# ML estimates for possibly hypothetical materials

* β-Al0.75In0.25GaO3/β-In0.5Ga1.5O3 heterojunction, coherently strained to (010)-oriented β-In0.25Ga1.75O3: an ML model of a dielectric-dependent hybrid + SOC (remark: this method failed a lab check) conduction band discontinuity ΔE_c (positive if higher in the second layer) -0.93 eV
* BiGaO3/SrGeO3 heterojunction, coherently strained to (001)-oriented SrTiO3: an ML model of a dielectric-dependent hybrid + SOC (remark: this method failed a lab check) conduction band discontinuity ΔE_c (positive if higher in the second layer) -1.87 eV
* BiAl0.5Sc0.5O3/LaAlO3 heterojunction, coherently strained to (001)-oriented LaAl0.75Sc0.25O3: an ML model of a dielectric-dependent hybrid + SOC (remark: this method failed a lab check) conduction band discontinuity ΔE_c (positive if higher in the second layer) 1.23 eV
* PbTiO3/BiLuO3 on NaNbO3(001): an ML model of a dielectric-dependent hybrid + SOC (remark: this method failed a lab check) conduction band discontinuity ΔE_c (positive if higher in the second layer) 1.27 eV